Predictions of a model fitted to DFT for real and hypothetical materials (not simulated directly)

| formula | space group | system | functional | remark | result |
|---|---|---|---|---|---|
| monolayer ZrSe2/Zn(0001) interface | - | - | ML-r2SCAN+rVV10 | - | rigid work of separation 0.56 J m⁻² |
| orthorhombic MgGe2P2 | P222, #16 | - | ML-r2SCAN+rVV10 | - | predicted energy gap 0.95 eV |
| monoclinic SiBPd4 | C2/m, #12 | - | ML-DFT-r2SCAN | - | E_f -0.36 eV/atom |
| amorphous B73In27 oxide | - | - | ML-r2SCAN with HSE06's shift | a learned potential made the glass; this method failed a lab check | predicted optical band gap E_g from the Tauc plot 4.62 eV |
| Sr3Pb deposited on ZrO2 | - | - | ML-DFT-r2SCAN | a learned potential made the glass | unrelaxed work of adhesion 2.81 J m⁻² |
| Pt8VSe7 | R3m | - | ML-DFT-r2SCAN | - | E_f -0.37 eV/atom |
| trigonal Mn2Ru(HN)6 | P-31m, #162 | T = 300 K | ML-DFT-r2SCAN | - | isotopically pure κ_ph 5.0 W/m·K |
| amorphous Si25Ge41Te34 | - | - | ML-r2SCAN+D3 | a learned potential made the glass | predicted electronic gap not counting tail states 1.15 eV |
| monoclinic Sr2AlMoO6 | C2/m, #12 | - | ML-r2SCAN+U | - | elastic shear modulus 87 GPa |
| amorphous Te62Ti38 oxide | - | - | ML-r2SCAN+rVV10 | a learned potential made the glass | volumetric mass density 4.98 g/cm3 |
| non-crystalline silicon hafnium calcium lanthanum oxide (Hf/(Si+Hf+Ca+La) = 0.33, Ca/(Si+Hf+Ca+La) = 0.22, La/(Si+Hf+Ca+La) = 0.05) | - | - | ML-r2SCAN+rVV10 | a learned potential made the glass | volumetric mass density 5.03 g/cm3 |
| triclinic YPSe3S | P-1, #2 | N incorporated on the Se sublattice | ML-r2SCAN+rVV10 with HSE06 band edges | further charges may be stable | acceptor ionization energy (0/-) 0.75 eV |
| cubic WN2 | Fd-3m, #227 | H interstitial | ML-r2SCAN with HSE06 band edges | further charges may be stable | charge-state transition level (+/0) referenced to the VBM 1.40 eV |
| triclinic CaSc2V3Pt2O13 | P-1, #2 | - | ML-DFT-r2SCAN | - | static dielectric constant 33.0 |
| amorphous Fe50Zr38Si12 | - | - | ML-DFT-r2SCAN | a learned potential made the glass; the modulus is about 15% above a fully relaxed glass's | E 109 GPa |
| amorphous Y67B33 oxide | - | - | ML-r2SCAN+rVV10 | a learned potential made the glass | volumetric mass density 4.51 g/cm3 |